Estimated by a model fitted to DFT

| Formula | Functional | Remark | Work of separation [J/m²] |
|---|---|---|---|
| Ir (111) grown on Co2MnGe (111) | estimated r2SCAN+rVV10 | - | 4.99 |
| NbTe4 (110) grown on Bi (01-12) | estimated r2SCAN+rVV10 | - | 0.34 |
| AgCl (100) grown on CoAsS (010) | estimated r2SCAN+rVV10 | - | 0.91 |
| TaC (100) grown on Bi2TeO5 (100) | estimated r2SCAN+rVV10 | this method failed a lab check: work of separation | 1.09 |
| I41/amd Sn(100) on Pnma SrHfO3(001) | estimated r2SCAN+rVV10 | this method failed a lab check: work of separation | 0.82 |
| Na2HgO2 (001) grown on PbBr2 (001) | estimated r2SCAN+rVV10 | - | 0.26 |
| LaRh2 (100) grown on IrO2 (100) | estimated r2SCAN+rVV10 | - | 4.35 |
| Pm-3m ErMg(100) on Cmcm ZrTe5(010) | estimated r2SCAN+rVV10 | - | 2.29 |
| Co2MnAl (100) grown on Pb2ZrTiO6 (100) [perovskite (110)] | estimated r2SCAN+rVV10 | this method failed a lab check: work of separation | 2.13 |
| I41md NbAs(101) on R-3m Ti8C5(0001) | estimated r2SCAN+rVV10 | - | 4.05 |
| NbGe2 (10-10) grown on CaO (100) | estimated r2SCAN+rVV10 | this method failed a lab check: work of separation | 1.34 |
| Pt3Si (110) grown on MgAg (111) | estimated r2SCAN+rVV10 | - | 2.96 |